Estimates from a network trained on simulations for possibly hypothetical materials (not calculations):

formula  space group  case  method  remark  result
Ti₅₃Fe₃₄B₁₃ glass (at.%)  -  -  ML-r2SCAN  a learned potential made the glass  energy of formation from the elements -0.06 eV/atom
MgO–In₂O₃–Al₂O₃ glass (74.2 mol% MgO, 22.6 mol% In₂O₃, 3.1 mol% Al₂O₃)  -  -  ML-r2SCAN+rVV10  a learned potential made the glass  mass per unit volume 4.73 g/cm^3
ZnIrSi₃  I4mm  -  ML-r2SCAN  -  ΔHf -0.21 eV/atom
TaCo2C  I4/mmm  -  ML-r2SCAN  -  estimated energy band gap 0.00 eV
Ge₃₃Si₂₆Sb₄₁ glass (at.%)  -  -  ML-r2SCAN+rVV10  a learned potential made the glass  energy of formation from the elements 0.19 eV/atom
HBr₂O₅F  P1  -  ML-r2SCAN+rVV10  -  ΔHf -0.27 eV/atom
Ba₃ZnW₂O₉  C2  absolute temperature 300 K  ML-r2SCAN  -  κ_lat without phonon-isotope scattering 3.3 W/m-K
SnO₂–In₂O₃–HfO₂ glass (82.6 mol% SnO₂, 8.7 mol% In₂O₃, 8.7 mol% HfO₂)  -  -  ML-r2SCAN+rVV10  a learned potential made the glass  Young's modulus 128 GPa
Ca₀.₅Sr₀.₅HfO₃/SrTi₀.₂₅Sn₀.₇₅O₃ heterojunction, pseudomorphic on Ba₀.₅Pb₀.₅TiO₃(001)  -  -  an ML model of a dielectric-dependent hybrid + SOC  this method failed a lab check  valence-band edge of the first layer above that of the second layer 0.03 eV
Y4RhHf  F-43m  neutral Hf vacancy, Hf-rich  ML-r2SCAN  -  formation enthalpy 1.64 eV
tetragonal MoO₂ (001) on top of BaCu₂Se₂ (001)  -  -  ML-r2SCAN+rVV10 with HSE06 band edges  this method failed a lab check  ΦBn 1.12 eV
NaInGeSe₄  I222  -  ML-r2SCAN+rVV10  without LO-TO splitting  maximum zone-center phonon frequency (no LO-TO splitting) 294 cm-1
CaSnN₂  Cm  -  ML-HSE06  -  estimated energy band gap 1.83 eV
YRu₂NiSi  I4mm  -  ML-r2SCAN  -  plasma frequency 3.42 eV
YIr₂/GaP (110) stack  -  -  ML-r2SCAN with HSE06 band edges  this method failed a lab check  ΦBn 1.11 eV
CeRh2GeAl  I4mm  -  ML-r2SCAN  -  estimated energy band gap 0.00 eV